Estimated by a model fitted to DFT

compound, method, remark, work of separation [J/m²]
MgAl2O4 (110) with a Ca3WO6 (010) overlayer, surrogate r2SCAN+rVV10, -, 2.6
Fm-3m TaN(100) on R-3m Bi3Se4(0001), surrogate r2SCAN+rVV10, -, 1.8
Fm-3m LaSe(100) on Fd-3m Si(100), surrogate r2SCAN+rVV10, this method failed a lab check: work of separation, 1.7
Zr (0001) with a Zr3Te (100) overlayer, surrogate r2SCAN+rVV10, -, 2.9
MoSi2 (101) with a V (110) overlayer, surrogate r2SCAN+rVV10, -, 4.6
SrF2 (111) with an YbPd (111) overlayer, surrogate r2SCAN+rVV10, this method failed a lab check: work of separation, 0.8
Aem2 Ta3S2(010) on Cmcm ZrSi2(010), surrogate r2SCAN+rVV10, -, 1.5
I4/mmm Gd2BiO2(101) on I4/mmm NbGa3(101), surrogate r2SCAN+rVV10, -, 1.7